# Approximate values from a learned model for real and hypothetical materials (not simulated directly)

compound  space group  system  method  remark  result
molybdenum disilicide (MoSi₂)  No. 180  hydrogen at an interstitial site, in the growth that favours it most  ML-r2SCAN with HSE06 band edges  further charges may be stable  formation energy with the Fermi level at midgap 2.59 eV
AuCa₄Sb₃  No. 19  tin replacing antimony, in the growth that favours it most  ML-r2SCAN with HSE06 band edges  further charges may be stable  formation energy with the Fermi level at midgap 0.40 eV
Zn₄CdTe₄S  No. 44  bismuth replacing tellurium, in the growth that favours it most  ML-r2SCAN+rVV10 with HSE06 band edges  further charges may be stable  formation energy with the Fermi level at midgap 1.02 eV
Be₂BAsSeS  No. 156  carbon replacing selenium, in the growth that favours it most  ML-r2SCAN with HSE06 band edges  further charges may be stable  formation energy with the Fermi level at midgap 2.53 eV
Ca₄BaTe₅  No. 12  calcium antisite on the tellurium site, in the growth that favours it most  ML-r2SCAN+rVV10 with HSE06 band edges  further charges may be stable  formation energy with the Fermi level at midgap 1.61 eV
RbY(SeO3)Cl2  P-1  O vacancy, in the growth that favours it most  ML-r2SCAN with HSE06 band edges  further charges may be stable  formation energy with the Fermi level at midgap 1.60 eV
Ga₂Ba₄O₇  No. 14  chlorine replacing oxygen, in the growth that favours it most  ML-r2SCAN with HSE06 band edges  further charges may be stable  formation energy with the Fermi level at midgap 1.01 eV
antimony telluride (Sb₂Te₃)  No. 166  antimony-site vacancy, in the growth that favours it most  ML-r2SCAN+rVV10 with HSE06 band edges  further charges may be stable  formation energy with the Fermi level at midgap -0.24 eV
GaAlAsP  R3m  Mn on Al's site  an ML model of the study of a defect (r2SCAN, against HSE06's band edges)  further charges may be stable  defect formation energy for a midgap Fermi level, minimized over the allowed atomic chemical potentials 0.58 eV
wurtz-stannite GaCd₂AgS₄  -  indium replacing cadmium, in the growth that favours it most  ML-r2SCAN with HSE06 band edges  further charges may be stable  formation energy with the Fermi level at midgap -0.10 eV
Au₂Cd₂Al₆Ca₃S₁₅  No. 62  aluminum-site vacancy, in the growth that favours it most  ML-r2SCAN with HSE06 band edges  further charges may be stable  formation energy with the Fermi level at midgap 1.41 eV
SiAs₂O₇  No. 176  fluorine replacing oxygen, in the growth that favours it most  ML-r2SCAN with HSE06 band edges  further charges may be stable  formation energy with the Fermi level at midgap 1.14 eV
InPSe₂S₂  No. 36  sulfur antisite on the indium site, in the growth that favours it most  ML-r2SCAN+rVV10 with HSE06 band edges  further charges may be stable  formation energy with the Fermi level at midgap 1.07 eV
CrLi₂O₃  No. 36  phosphorus at an interstitial site  an ML model of the study of a defect (r2SCAN, against HSE06's band edges)  further charges may be stable  defect formation energy for a midgap Fermi level, minimized over the allowed atomic chemical potentials 4.60 eV
Zr₂ON₂  No. 12  germanium replacing nitrogen  an ML model of the study of a defect (r2SCAN, against HSE06's band edges)  further charges may be stable  defect formation energy for a midgap Fermi level, minimized over the allowed atomic chemical potentials 3.55 eV
Al₈SbAs₇  No. 216  carbon replacing aluminum, in the growth that favours it most  ML-r2SCAN with HSE06 band edges  further charges may be stable  formation energy with the Fermi level at midgap 3.64 eV
sodium borohydride (NaBH₄)  No. 137  copper at an interstitial site, in the growth that favours it most  ML-r2SCAN with HSE06 band edges  further charges may be stable  formation energy with the Fermi level at midgap 1.87 eV
Ca₆Sb₂AsP  No. 14  carbon replacing arsenic, in the growth that favours it most  ML-r2SCAN+rVV10 with HSE06 band edges  further charges may be stable  formation energy with the Fermi level at midgap 2.57 eV
Al₂GeS  No. 137  holmium replacing aluminum, in the growth that favours it most  ML-r2SCAN with HSE06 band edges  further charges may be stable  formation energy with the Fermi level at midgap 1.99 eV
SnAuSc  No. 216  barium replacing gold, in the growth that favours it most  ML-r2SCAN with HSE06 band edges  further charges may be stable  formation energy with the Fermi level at midgap 5.85 eV
Sc₂LaN₃  No. 164  lanthanum antisite on the scandium site, in the growth that favours it most  ML-r2SCAN with HSE06 band edges  further charges may be stable  formation energy with the Fermi level at midgap 0.93 eV
Mg₃BaSiN₄  No. 88  phosphorus replacing nitrogen, in the growth that favours it most  ML-r2SCAN with HSE06 band edges  further charges may be stable  formation energy with the Fermi level at midgap 2.27 eV
Ag2HgSiS4  Pmn21  F on S's site, in the growth that favours it most  ML-r2SCAN with HSE06 band edges  further charges may be stable  formation energy with the Fermi level at midgap 0.68 eV
Ta₂Ca₄O₉  No. 14  interstitial tantalum, in the growth that favours it most  ML-r2SCAN with HSE06 band edges  further charges may be stable  formation energy with the Fermi level at midgap -0.70 eV